Estimates, from a fitted model

Cmcm HfS5 exhibits an ML-estimated thermal conductivity of 8.1 W/(m K).

LuS9SiSm4 exhibits an ML-estimated thermal conductivity of 0.63 W/(m K).